A fitted model's guesses for real and hypothetical materials (not first-principles results)

ML-DFT (r2SCAN) run on Sn₄IrRhHf₂ (space group Amm2) finished: predicted Eg = 0.00 eV
ML-DFT (r2SCAN) run on Ni₇C₃ (space group P6₃mc) finished: predicted Eg = 0.00 eV
ML-DFT (PBEsol) run on Nb₃HfB₄ (space group P4/mmm) finished: predicted Eg = 0.00 eV
ML-DFT (r2SCAN) run on Ir₃TbGe₂ (space group P6₃/mmc) (remark: 4f levels left out) finished: predicted Eg = 0.00 eV
ML-r2SCAN+U run on PuK₂Rb₃O₆ (space group C2/m) finished: predicted Eg = 2.42 eV
ML-DFT (r2SCAN) run on NaScAs2C4 (space group R-3m) finished: predicted Eg = 0.00 eV
ML-DFT (r2SCAN) run on InMgScLa (space group P4mm) finished: predicted Eg = 0.00 eV
ML-DFT (r2SCAN) run on Y₂Sr₆Se₃O₁₄ (space group P3₁21) finished: predicted Eg = 2.79 eV